Rough figures, taken from calculations and perturbed at random.

Density functional theory with approximate HSE06+SOC puts the dopant segregation energy referenced to the bulk for P substituting for Si in plane 3 (site 1, 4 Si neighbors) at the a-Ti0.50Si0.50/Si interface, wide sample 1 at -0.3 eV.
Here the energy change on moving the impurity from the main interface site to the P site in the bulk of In0.5Al0.5P for the In0.5Al0.5P/In0.5Ga0.5P(001) heterojunction with an interfacial S_P defect (1.55·10¹⁴ at./cm²) is given by approximate DFT (r2SCAN) as about -0.07 eV.
In the approximate PBE0 description of the H–F complex (H_{i}–F_{i}) in m-zirconium(IV) oxide (remark: F_i–H_i can rearrange into a lower defect), the trap level E_t − E_v (0/+1) is 1.22 eV.
If you need the VBO (Na2PtO2 − AgI) for an orthorhombic Na2PtO2(001)/γ-AgI(110) junction, approximate r²SCAN+rVV10 with HSE06 band edges gives about 0.73 eV.
If you need the trap level E_t − E_v (−1/0) for the Ga–Be complex (Ga_{Al}–Be_{Al}) in wurtzite aluminium nitride, approximate hybrid DFT (HSE06) gives 1.3 eV.
System: the GaP/In0.1875Al0.4375Ga0.375P heterojunction on a (001) GaP substrate; functional: approximate HSE06+SOC; VBO (GaP − In0.1875Al0.4375Ga0.375P): about 0.2 eV.
Based on approximate r²SCAN with HSE06 band edges, the hole barrier height for ZrRu in contact with CdTe(001) (remark: this method failed its lab check) is estimated at -0.1 eV.
Q: What is the approximate hybrid DFT (HSE06) trap level E_t − E_v (−2/0) for the Cu–Sc complex (Cu_{i}–Sc_{Hf}) in monoclinic hafnium(IV) oxide? A: about 4.53 eV.
Applied to C migration by the interstitial mechanism in GeO2 (P42/mnm, rutile, charge +4), approximate DFT (r2SCAN) gives the three-dimensional diffusion barrier (upper limit) as 2.54 eV.
Here the E_bind (positive = bound) for F_{O}^+1 + N_{O}^-1 ⇌ (F_{O}–N_{O})^0 for F on O's site next to N on O's site in monoclinic ZrO2 (P21/c) is given by approximate hybrid DFT (HSE06) as 0.0 eV.
The entry for the Sn–Se complex (Sn_{Si}–Se_{Si}) in c-elemental silicon records the approximate hybrid DFT (HSE06) trap level E_t − E_v (+1/+2) as 1.16 eV.
For the H–Pd complex (H_{i}–Pd_{Si}) in diamond cubic elemental silicon, the E_bind (positive = bound) for Pd_{Si}^0 + H_{i}^+1 ⇌ (Pd_{Si}–H_{i})^+1 at the approximate DFT (r2SCAN) level of theory is about 1.13 eV.
The predicted 3D migration energy barrier E_m for diffusion of the Se_{As}-v_{As} complex in zinc-blende aluminium arsenide (-2 charge state), using approximate hybrid DFT (HSE06), is 2.7 eV.
This section concerns Be migration by the interstitial mechanism in Al2O3 (R-3c, corundum, charge +2), whose 3D migration energy barrier E_m in approximate DFT (r2SCAN) is about 2.28 eV.
Our approximate PBE0 estimate of the E_bind (positive = bound) for P_{Si}^+1 + v_{N}^+1 ⇌ (P_{Si}–v_{N})^+2 for the vacancy–P complex (v_{N}–P_{Si}) in beta-trisilicon tetranitride (P6_3/m, hexagonal) (remark: P_Si–v_N can rearrange into a lower defect) is -0.44 eV.
